Predictions of a model fitted to DFT for known or invented materials:

ML-r2SCAN shifted to the HSE06 gap run on Lu2Sb4PdW3S7O12 (space group C2/c) finished: birefringence Δn at 589 nm = 0.43